Estimates, from a fitted model

For each compound: ML-estimated ΔH_f [eV/atom]; ML-estimated Debye characteristic temperature [K]; ML-estimated average atomic volume [Å³/atom]; ML-estimated melting point [K]; ML-estimated bulk modulus [GPa]
Hf1 Pt2 | -1.1, 240, 16.83, 2400, 209
Be1 Cl14 In2 K6 | -1.9, 190, 27.7, 780, 16.6
Sr4Sb6O19 | -2.2, 400, 14.48, 1900, 102
Fe1 In1 | 0.02, 280, 17.48, 1200, 84
Co7S8 (C2/c) | -0.50, 410, 14.22, 1400, 101
Ba1 F20 Na2 Sb4 | -2.7, 230, 15.66, 700, 23.8
C1 O6 Ti2 | -2.6, 550, 11.44, 1400, 93
Ni0.15Pt0.85 | -0.01, 260, 14.53, 1800, 271
Al4 Ba1 Bi2 S6 Te4 | -1.0, 200, 27.8, 1200, 29.9
Br1 F4 Na1 | -1.6, 220, 15.23, 420, 20.2
Ir1 Tl1 | 0.24, 170, 18.63, 1400, 133
F3 H2 Na1 | -2.2, 320, 11.06, 370, 20.5
I1 N1 | 0.57, 120, 27.8, 350, 10.0
Ag1 Cs1 Se1 (Pnma) | -0.8, 130, 34.0, 950, 17.4
Co1 Hf1 Si1 | -0.9, 390, 14.48, 2100, 180
Hg3 I1 P1 Se4 | -0.23, 130, 28.4, 760, 26.6
Cu0.9Si0.1 | -0.05, 340, 11.81, 1200, 140
CsVO2F2 (Pca21) | -2.7, 220, 17.82, 720, 22.0
B2 O7 Ti2 | -3.0, 640, 10.37, 1400, 108
Sn5N13 | 0.36, 450, 12.45, 1100, 107
As1 Br1 O1 | -0.9, 170, 22.8, 470, 15.7
N2Pd3 | 0.20, 320, 11.85, 1300, 198
S3 Si4 | -0.45, 380, 21.4, 1200, 31.3
S3 V1 (I4/mmm) | -0.8, 310, 17.89, 1100, 41.8
Au2 Sb1 | -0.02, 170, 20.0, 880, 105
Ba3 N2 | -0.67, 160, 27.6, 1200, 36.7
RbReF8 | -2.3, 180, 15.25, 460, 15.7
Os1 Te3 | -0.21, 220, 25.2, 1400, 74
Cl10 H3 Na1 Rb3 Sc1 | -1.8, 190, 25.4, 580, 14.2
Li4CrO5 | -2.1, 480, 11.04, 1100, 45.2
C2 Cd1 | 0.65, 300, 14.55, 1100, 77
Bi2 Ge4 Se7 (R3m) | -0.36, 180, 25.3, 860, 38.8